At the ML-r2SCAN shifted to the HSE06 gap level, Sc3BO6 in Cmc21, orthorhombic shows a zero-frequency electronic refractive index of 1.97.